Machine-learning estimates, not calculations

alpha-Al2O3 (space group R-3c), Nb on Al's site next to interstitial Co
functional: ML-predicted HSE06
binding energy (positive if they attract) (between neutral defects): 1.36 eV

baddeleyite (zirconia), pair made of Re on the Zr site and C on the O site
functional: estimated HSE06
binding energy (positive if they attract) (C_O(-2) + Re_Zr(-1) → C_O–Re_Zr(-3)): 0.34 eV

silicon-I, pair made of a vanadium interstitial and a H interstitial
functional: ML-predicted HSE06
binding energy (positive if they attract) (between neutral defects): 2.19 eV

α-gallium nitride, pair made of Na on the Ga site and B on the Ga site
functional: ML-estimated HSE06
binding energy (positive if they attract) (B_Ga(0) + Na_Ga(0) → B_Ga–Na_Ga(0)): 0.88 eV

zinc-blende GaP (space group F-43m), C on P's site next to In on Ga's site
functional: ML-HSE06
binding energy (positive if they attract) (C_P(-1) + In_Ga(0) → C_P–In_Ga(-1)): 0.09 eV

sinoite (disilicon dinitride oxide), pair made of Sc on the Si site and P on the N site
functional: ML-HSE06
binding energy (positive if they attract) (Fermi level at the valence band's top): 3.29 eV

InGaZnO4 (space group P2/m), Al on Zn's site next to P on In's site, an ordered alloy
functional: ML-estimated HSE06
remark: shallow levels aren't counted
transition level above valence band (+3/+1): 2.53 eV

wurtzite ZnO (space group P63mc), Ca on Zn's site next to interstitial Li
functional: ML-HSE06
binding energy (positive if they attract) (Fermi level at the conduction band's bottom): 0.06 eV

4H-silicon carbide (space group P6_3mc), pair made of Be on the C site and B on the C site
functional: ML-predicted HSE06
remark: shallow levels aren't counted
transition level below conduction band (+1/0): 2.69 eV

beta-Ga2O3 (space group C2/m), interstitial Ga next to interstitial Li
functional: surrogate HSE06
binding energy (positive if they attract) (Fermi level at the host's own trapped hole's level): -0.84 eV

2H-aluminum nitride, pair made of Ta on the Al site and Si on the Al site
functional: estimated HSE06
binding energy (positive if they attract) (Si_Al(+1) + Ta_Al(-2) + e⁻ → Si_Al–Ta_Al(-2)): 1.49 eV

o-hafnium oxide (space group Pca2_1), pair made of a Fe interstitial and Lu on the Hf site
functional: ML-estimated HSE06
remark: shallow levels aren't counted
transition level above valence band (+1/0): 2.84 eV

carbon (space group Fd-3m), pair made of a K interstitial and substitutional F
functional: ML-estimated HSE06
binding energy (positive if they attract) (F_C(-1) + K_i(+1) → F_C–K_i(0)): 3.65 eV

GaAs (space group F-43m), Br migration by the vacancy mechanism, zinc-blende, on As's site, paired with a vacancy of As, charge +3
functional: ML-estimated r2SCAN
migration barrier: 2.41 eV

zincblende indium phosphide, pair made of a vanadium interstitial and a P-on-In antisite defect
functional: ML-HSE06
binding energy (positive if they attract) (Fermi level at mid-gap): 0.75 eV

α-quartz silica (space group P3_221), pair made of an O interstitial and Fe on the Si site
functional: estimated HSE06
remark: shallow levels aren't counted
transition level above valence band (0/-1): 3.12 eV

GeO2 (space group P42/mnm), vanadium migration by the interstitial mechanism, rutile, charge +2
functional: ML-estimated r2SCAN
migration barrier: 1.12 eV

CuAu-I ordered InGaAs2 (space group P-4m2), Zr on Ga's site next to interstitial Fe, an ordered alloy
functional: surrogate HSE06
binding energy (positive if they attract) (Zr_Ga(+1) + Fe_i(0) → Zr_Ga–Fe_i(+1)): 0.15 eV

boron nitride (space group F-43m), pair made of a Be interstitial and Ga on the B site
functional: ML-estimated HSE06
remark: shallow levels aren't counted
transition level above valence band (0/-1): 5.55 eV

HfZrO4 (space group Pc), B on Hf's site next to Re on Zr's site, an ordered alloy
functional: ML-HSE06
remark: shallow levels aren't counted
transition level above valence band (-3/-4): 5.18 eV

wurtzite beryllium oxide, pair made of Si on the Be site and Ge on the Be site
functional: ML-predicted HSE06
binding energy (positive if they attract) (Ge_Be(+2) + Si_Be(+2) → Ge_Be–Si_Be(+4)): -2.9 eV

bcc niobium (space group Im-3m), migration of the Sn_Nb–Va_Nb pair
functional: ML-r2SCAN
migration barrier: 1.04 eV

Cu2O (space group Pn-3m), Mn migration by the interstitial mechanism, cuprite, charge +4
functional: ML-HSE06
migration barrier: 0.71 eV